Estimated by a model fitted to DFT

At the surrogate r²SCAN+rVV10 level, Sn(100) on top of CdSiAs2(101) (remark: this method failed a lab check: work of separation) shows an ideal work of separation of 0.49 J m⁻².
According to surrogate r²SCAN+rVV10, YMg(111) on top of CoGe2(110) has an ideal work of separation of 2.86 J m⁻².
According to surrogate r²SCAN+rVV10, Y2C(0001) on top of NbBO4(100) (remark: this method failed a lab check: work of separation) has an ideal work of separation of 3.12 J m⁻².
According to surrogate r²SCAN+rVV10, a film of Cr(110) on LiTaO3(11−20) (remark: this method failed a lab check: a work of adhesion's change between two substrates) has an ideal work of separation of 2.08 J m⁻².
At the surrogate r²SCAN+rVV10 level, Cmcm SrSn(001) on P-6m2 WN(0001) shows an ideal work of separation of 2.72 J m⁻².
According to surrogate r²SCAN+rVV10, Pnma Cr3C2(101) on P63/mmc AgAlO2(10-10) (remark: this method failed a lab check: work of separation) has an ideal work of separation of 2.1 J m⁻².
At the surrogate r²SCAN+rVV10 level, NdHg(100) on top of Au(111) shows an ideal work of separation of 2.88 J m⁻².
According to surrogate r²SCAN+rVV10, BaZrO3(100) on top of BiOI(001) has an ideal work of separation of 0.43 J m⁻².
According to surrogate r²SCAN+rVV10, BaTe(100) on top of Ba2NF(10-14) has an ideal work of separation of 0.49 J m⁻².
According to surrogate r²SCAN+rVV10, I4/mmm In(001) on I4/mcm TiSb2(112) has an ideal work of separation of 1.25 J m⁻².
At the surrogate r²SCAN+rVV10 level, Pm-3m VTc(110) on R-3c LaAlO3(11-20) (remark: this method failed a lab check: work of separation) shows an ideal work of separation of 2.02 J m⁻².
At the surrogate r²SCAN+rVV10 level, ZrTe2(0001) on top of ThRh3(100) shows an ideal work of separation of 2.05 J m⁻².
According to surrogate r²SCAN+rVV10, Ru(0001) on top of Tl2PtCl6(111) (remark: this method failed a lab check: work of separation) has an ideal work of separation of 1.06 J m⁻².
At the surrogate r²SCAN+rVV10 level, TaO2(110) on top of RbErO2(0001) (remark: this method failed a lab check: work of separation) shows an ideal work of separation of 0.39 J m⁻².
According to surrogate r²SCAN+rVV10, P-3m1 Co2AlSi2(0001) on R3m InSe(0001) (remark: this method failed a lab check: work of separation) has an ideal work of separation of 0.35 J m⁻².
According to surrogate r²SCAN+rVV10, Fm-3m Pd(111) on P41212 SiO2(001) (remark: this method failed a lab check: work of separation) has an ideal work of separation of 1.62 J m⁻².
According to surrogate r²SCAN+rVV10, ZrS(001) on top of RbSmO2(0001) (remark: this method failed a lab check: work of separation) has an ideal work of separation of 0.21 J m⁻².
At the surrogate r²SCAN+rVV10 level, P21/c Pd7Se2(001) on Fd-3m Ge(110) (remark: this method failed a lab check: work of separation) shows an ideal work of separation of 2.4 J m⁻².
At the surrogate r²SCAN+rVV10 level, MoP(0001) on top of MoB2(01-12) shows an ideal work of separation of 4.71 J m⁻².
At the surrogate r²SCAN+rVV10 level, Fm-3m Pb(110) on Ama2 Sr2SnS4(010) (remark: this method failed a lab check: work of separation) shows an ideal work of separation of 0.44 J m⁻².
At the surrogate r²SCAN+rVV10 level, Pm(0001) on top of Ni3Sn4(100) shows an ideal work of separation of 3.2 J m⁻².
At the surrogate r²SCAN+rVV10 level, AlTi4N3(0001) on top of BiOF(001) (remark: this method failed a lab check: work of separation) shows an ideal work of separation of 2.42 J m⁻².
At the surrogate r²SCAN+rVV10 level, Ag3PO4(100) on top of CaSe(100) shows an ideal work of separation of 1.32 J m⁻².
At the surrogate r²SCAN+rVV10 level, InTe(100) on top of FeNi(100) shows an ideal work of separation of 2.09 J m⁻².